Estimated by a model fitted to DFT

With ML-predicted r2SCAN+rVV10, we obtain for LaCuO3(10-14) on top of Gd2Sn2O7(110) (remark: this method failed a lab check: work of separation) a work of separation of 1.06 J/m².
Calculations on TiC(100) on top of CaF2(110) with ML-predicted r2SCAN+rVV10 (remark: this method failed a lab check: work of separation) yield a work of separation of 0.64 J/m².
With ML-predicted r2SCAN+rVV10, we obtain for P-3m1 Sb2Te(0001) on Fd-3m MgCu2(111) a work of separation of 1.31 J/m².
Calculations on Pm-3m TiIr3(110) on I-42m Cu2HgGeS4(001) with ML-predicted r2SCAN+rVV10 (remark: this method failed a lab check: work of separation) yield a work of separation of 2.35 J/m².
Calculations on Pd(100) on top of SrZn2P2(10-11) with ML-predicted r2SCAN+rVV10 (remark: this method failed a lab check: work of separation) yield a work of separation of 2.24 J/m².
With ML-predicted r2SCAN+rVV10, we obtain for Zr5Al3C(10-10) on top of MgAs4(100) (remark: this method failed a lab check: work of separation) a work of separation of 1.99 J/m².
Calculations on PbS(110) on top of Ge(110) with ML-predicted r2SCAN+rVV10 yield a work of separation of 1.07 J/m².
Calculations on C2/m Nb2Se(100) on P-31m CdAs2O6(10-11) with ML-predicted r2SCAN+rVV10 (remark: this method failed a lab check: work of separation) yield a work of separation of 2.32 J/m².
With ML-predicted r2SCAN+rVV10, we obtain for Fm-3m NdSe(100) on P63/mcm Y5Si3(10-10) a work of separation of 1.55 J/m².
With ML-predicted r2SCAN+rVV10, we obtain for Fe(110) on WO3(010) (monoclinic tungsten trioxide structure) (remark: this method failed a lab check: a work of adhesion's change between two substrates) a work of separation of 1.48 J/m².
With ML-predicted r2SCAN+rVV10, we obtain for AlAs(110) on top of InP(100) a work of separation of 1.19 J/m².
Calculations on HfSi2(021) on top of SrSn2As2(0001) with ML-predicted r2SCAN+rVV10 yield a work of separation of 0.89 J/m².
Calculations on P63/mmc Sm(0001) on Pmmn Cu3Sn(100) with ML-predicted r2SCAN+rVV10 yield a work of separation of 2.58 J/m².
Calculations on LaCuO3(11-20) on top of Si(110) with ML-predicted r2SCAN+rVV10 (remark: this method failed a lab check: work of separation) yield a work of separation of 4.53 J/m².
With ML-predicted r2SCAN+rVV10, we obtain for Ti6Ge5(110) on top of VRh3(110) a work of separation of 4.34 J/m².
With ML-predicted r2SCAN+rVV10, we obtain for Y2C(10-14) on top of HfB12(110) a work of separation of 3.67 J/m².
Calculations on NbO(100) on top of Co2MnSn(111) with ML-predicted r2SCAN+rVV10 yield a work of separation of 4.31 J/m².
With ML-predicted r2SCAN+rVV10, we obtain for Ca(111) on MgF2(110) (rutile structure) (remark: this method failed a lab check: a work of adhesion's change between two substrates) a work of separation of 0.7 J/m².
With ML-predicted r2SCAN+rVV10, we obtain for LaYO3(100) on top of B6P(10-11) a work of separation of 2.62 J/m².
With ML-predicted r2SCAN+rVV10, we obtain for Pt3Ge(101) on top of PbTe(100) (remark: this method failed a lab check: work of separation) a work of separation of 1.37 J/m².
Calculations on AuSn(10-11) on top of CoSi(100) with ML-predicted r2SCAN+rVV10 yield a work of separation of 2.05 J/m².
With ML-predicted r2SCAN+rVV10, we obtain for AuSn(10-10) on top of BeO(10-10) (remark: this method failed a lab check: work of separation) a work of separation of 0.62 J/m².
With ML-predicted r2SCAN+rVV10, we obtain for Pm-3n Nb3Te(100) on P4/nmm SmSF(001) (remark: this method failed a lab check: work of separation) a work of separation of 2.05 J/m².
With ML-predicted r2SCAN+rVV10, we obtain for polar orthorhombic ZrO2(100) on top of BaSiF6(10-10) a work of separation of 0.76 J/m².
Calculations on Ta2N(11-2-1) on top of Lu(0001) with ML-predicted r2SCAN+rVV10 yield a work of separation of 3.52 J/m².
Calculations on MgSiAs2(001) on top of LuN(100) with ML-predicted r2SCAN+rVV10 yield a work of separation of 0.55 J/m².
With ML-predicted r2SCAN+rVV10, we obtain for NbC(100) on top of BaAgSb(0001) (remark: this method failed a lab check: work of separation) a work of separation of 0.53 J/m².
With ML-predicted r2SCAN+rVV10, we obtain for PtGe2(110) on top of V8N(100) a work of separation of 4.59 J/m².
Calculations on NbAs(001) on top of KAlF4(001) with ML-predicted r2SCAN+rVV10 (remark: this method failed a lab check: work of separation) yield a work of separation of 0.15 J/m².
Calculations on TiSi2(010) (C54 type) covered by Zr(0001) with ML-predicted r2SCAN+rVV10 (remark: this method has passed no lab check, and failed one on pairs that react) yield a work of separation of 3.74 J/m².
With ML-predicted r2SCAN+rVV10, we obtain for Pd2Si(11-21) on top of IrAs3(110) (remark: this method failed a lab check: work of separation) a work of separation of 2.12 J/m².
With ML-predicted r2SCAN+rVV10, we obtain for NbAs(001) on top of LiGa(110) a work of separation of 2.85 J/m².